monoclinic AgScTeSe in Cc by ML-r2SCAN+rVV10 and r2SCAN -> average longitudinal optical (LO) phonon energy 26.0 meV
triclinic SrZnSi₃O₈ in P-1 by ML-r2SCAN -> average longitudinal optical (LO) phonon energy 56.0 meV
orthorhombic Ba₃BPSe₇ in Pnma by ML-r2SCAN+rVV10 and r2SCAN -> average longitudinal optical (LO) phonon energy 16.3 meV
hexagonal Rb₂S₂ in P-62m by ML-r2SCAN+rVV10 and r2SCAN -> average longitudinal optical (LO) phonon energy 21.3 meV
α-Mg₂GeO₄ by ML-r2SCAN -> average longitudinal optical (LO) phonon energy 77.7 meV
Pb2SmAl3O8 in Pn-3m by ML-r2SCAN -> average longitudinal optical (LO) phonon energy 43.7 meV
Mg2SiO4 in P1 by ML-r2SCAN -> average longitudinal optical (LO) phonon energy 77.7 meV
monoclinic AlVO₄ in P2/c by ML-r2SCAN -> average longitudinal optical (LO) phonon energy 85.3 meV
Ba3In2Ge4O14 in P321 by ML-r2SCAN -> average longitudinal optical (LO) phonon energy 50.3 meV
cubic Na₆SnWTe₈ in F-43m by ML-r2SCAN -> average longitudinal optical (LO) phonon energy 17.3 meV
orthorhombic Fe₂Se₃O₁₀ in Pnma by ML-r2SCAN -> average longitudinal optical (LO) phonon energy 59.2 meV
orthorhombic Y₂ScTaO₇ in Imma by ML-r2SCAN -> average longitudinal optical (LO) phonon energy 70.0 meV
trigonal Li₃BiN₂O₈ in P-3m1 by ML-r2SCAN -> average longitudinal optical (LO) phonon energy 48.5 meV
tetragonal BaMo₄Pd₂Se₄S₇ in P-4 by ML-r2SCAN -> average longitudinal optical (LO) phonon energy 14.3 meV
trigonal AgLi₂BAs₂O₈ in P3m1 by ML-r2SCAN -> average longitudinal optical (LO) phonon energy 57.5 meV
GeSe in Imm2 by ML-r2SCAN+rVV10 and r2SCAN -> average longitudinal optical (LO) phonon energy 25.5 meV